These calculated values have been blurred a little, so none is exact

crystal	symmetry	case	functional	remark	result
zinc-blende BAs	-	F hopping between interstitial positions, charge state -1	approximate r²SCAN	-	migration barrier (in all three dimensions) 0.99 eV
wurtzite BeO	-	Zr hopping between interstitial positions, charge state +2	approximate r²SCAN	If the spin changes on the way, to 2 unpaired electrons, the barrier in r2SCAN could be as low as 1.98 eV	migration barrier (within the (0 0 1) plane) 2.34 eV
garnet Al$_5$Y$_3$O$_{12}$	-	N hopping between interstitial positions, charge state -1	approximate r²SCAN	-	migration barrier (along [1 1 -1]) 0.86 eV
Al2O3	R-3c	Cl migration by the vacancy mechanism, corundum, on O's site, paired with a vacancy of O, charge +3	approximate HSE	-	migration barrier (in all three dimensions) 2.32 eV